Values estimated by a neural network for materials that may not exist (not calculations).

ML-HSE06 run on NbTiO₄ (I4₁md) finished: electronic permittivity = 5.69
ML-r2SCAN run on largely disordered MgZn on top of a-Al₂O₃, with 4.5 interfacial O atoms per nm² (remark: a learned potential made the glass; this method failed a lab check) finished: effective work function = 3.56 eV
ML-r2SCAN+rVV10 run on Sr₄CoPd (C2/m) finished: shear modulus = 9.6 GPa
ML-r2SCAN+rVV10 run on melt-quenched amorphous (Ta₂O₅)₀.₈₂(Y₂O₃)₀.₁₈ (remark: a learned potential made the glass) finished: formation energy = -3.17 eV/atom